Estimates, from a fitted model

For each compound: ML-estimated thermal conductivity [W m⁻¹ K⁻¹]; ML-estimated Debye temperature [K]; ML-estimated polycrystalline bulk modulus [GPa]; ML-estimated rigidity modulus [GPa]; ML-estimated fusion temperature [K]
GeO, 6.4 380 39.6 32.5 1023
Dy$_{2}$Ni$_{2}$Ge, 16 270 97 38.7 1455
Na$_{0.8}$Cs$_{0.2}$LaTi$_{2}$O$_{6}$, 1.9 526 142 84 1887
AgScSe$_{2}$, 1.1 216 61 24.1 1408
Na$_{0.01}$Ni$_{0.99}$O, 25 598 189 90 2200
Na$_{2}$GeS$_{3}$, 1.6 257 26.8 12.0 928
CdV$_{4}$Se$_{8}$ (F$\bar{4}$3m, #216), 1.8 249 81 28.9 1373
Rb$_{2}$Pt$_{3}$Se$_{4}$, 1.4 119 21.4 8.2 1124
Mg$_{2}$Ge$_{0.27}$Si$_{0.73}$, 4.0 543 54 47.7 1345
GaZn6N5, 9 461 149 69 1632
SbPtRhPb3, 10 159 80 27.0 959
La$_{0.995}$Nd$_{0.005}$VO$_{4}$, 4.7 379 102 41.0 1793
CuBiOBr$_{2}$, 0.64 172 40.1 17.5 805
LiAgS, 1.2 273 54 22.4 1156
Cu(BI$_{4}$)I, 1.1 127 14.6 7.9 529
Dy$_{1.6}$Ho$_{0.4}$O$_{3}$, 5.7 385 151 68 2592